| crystal | symmetry | system | theory | remark | result |
|---|---|---|---|---|---|
| orthorhombic Br2Ca3Ge | Immm | - | ML-r2SCAN+rVV10 | - | formation enthalpy -1.51 eV/atom |
| BaPb3W4O16 | P-4 | (110) surface | ML-r2SCAN | - | surface formation energy 0.40 J/m2 |
| tetragonal C8IrK3Li4 | P-4m2 | nitrogen on the carbon site | ML-HSE06 | further charges may be stable | (0/+1) CTL above the VBM 1.40 eV |
| cubic Ga3Sn | Pm-3m | - | ML-LDA | - | estimated band-gap energy 0.00 eV |
| tetragonal GaMn2Pd2Zr | I-42d | - | ML-r2SCAN | - | G-modulus 38.8 GPa |
| orthorhombic Ba3NbOP3 | Pnma | interstitial oxygen | ML-HSE06 | further charges may be stable | (-1/0) CTL above the VBM 1.23 eV |
| SnB12Cl12 | Cm | at 300 K | ML-r2SCAN | - | κ_lat without phonon-isotope scattering 0.62 W/(m·K) |
| ZrOs2 on AlSb(001) | - | - | ML-r2SCAN | - | areal energy density of the interface 0.76 J/m2 |